Estimates, from a fitted model

For each compound: ML-estimated formation enthalpy [eV atom⁻¹]; ML-estimated modulus of rigidity [GPa]
Ni$_{3.25}$Cu$_{0.75}$W: -0.04, 98
W$_{2}$Cl$_{10}$O$_{7}$: -0.88, 6.5
SrCl$_{2}$F$_{8}$: -1.60, 7.2
Ti4Cu2S: -0.56, 66
CaSe$_{2}$: -1.49, 26.3
Pt$_{3}$Pd: -0.01, 64
FI: -0.87, 7.2
NaGdH3ClO2: -1.89, 19.9
FeEuS$_{3}$: -1.34, 31.6